Values estimated by a neural network for possibly hypothetical materials (not first-principles results):

ML-r²SCAN run on crystalline Nb3Ta in contact with a-Al2O3, interfacial oxygen 7 nm⁻² (remark: a learned potential made the glass) finished: rigid work of separation = 1.8 J/m^2
ML-r²SCAN run on Mn3Co in contact with a-HfO2 (remark: a learned potential made the glass) finished: rigid work of separation = 2.7 J/m^2